Surrogate-model predictions

Fe3Si(100)/Cr3C2(001) by ML-predicted r2SCAN+rVV10 -> ideal work of separation 5.72 J m⁻²
Pd7Se2(001)/ZnF2(100) by ML-predicted r2SCAN+rVV10 (remark: this method failed a lab check: work of separation) -> ideal work of separation 0.5 J m⁻²
Pd4Se(001)/Nb5N6(10-10) by ML-predicted r2SCAN+rVV10 -> ideal work of separation 3.65 J m⁻²
Ni(111)/Mo2C(101) by ML-predicted r2SCAN+rVV10 (remark: this method has passed no lab check, and failed one on pairs that react) -> ideal work of separation 4.12 J m⁻²
Ta(100)/Ba4As2O(001) by ML-predicted r2SCAN+rVV10 (remark: this method failed a lab check: work of separation) -> ideal work of separation 1.35 J m⁻²
NiAs(10-10)/As2Se3(010) by ML-predicted r2SCAN+rVV10 (remark: this method failed a lab check: work of separation) -> ideal work of separation 0.3 J m⁻²
Ag(001)/Zr-ended Zr2SnC(0001) by ML-predicted r2SCAN+rVV10 (remark: this method has passed no lab check, and failed one on pairs that react) -> ideal work of separation 3.14 J m⁻²
NiMnSb(100)/Cu15Si4(100) by ML-predicted r2SCAN+rVV10 -> ideal work of separation 2.88 J m⁻²
Zr2InN(0001)/NbIr(101) by ML-predicted r2SCAN+rVV10 -> ideal work of separation 4.61 J m⁻²
Pnma CoB(210) on Fm-3m CoSi2(110) by ML-predicted r2SCAN+rVV10 -> ideal work of separation 4.15 J m⁻²
NbSe2(0001)/Li2Se(111) by ML-predicted r2SCAN+rVV10 (remark: this method failed a lab check: work of separation) -> ideal work of separation 0.4 J m⁻²
NdZn(111)/BeSiN2(010) by ML-predicted r2SCAN+rVV10 (remark: this method failed a lab check: work of separation) -> ideal work of separation 2.11 J m⁻²